Surrogate-model predictions

## Pbcn FeAl3Si2(100) on Im-3m Na(110)
ML-r2SCAN+rVV10 results
work of separation: 1.1 J/m^2

## P63/mmc Cr2AlC(0001) on R-3 ZnGeO3(0001)
ML-r2SCAN+rVV10 results
remark: this method failed a lab check: work of separation
work of separation: 2.4 J/m^2

## R-3m Ba3V2O8(0001) on P42/mnm SnO2(101)
ML-r2SCAN+rVV10 results
work of separation: 0.6 J/m^2

## orthorhombic Pt2Ge3 (201)/orthorhombic Zr3AlN (021)
ML-r2SCAN+rVV10 results
work of separation: 3.6 J/m^2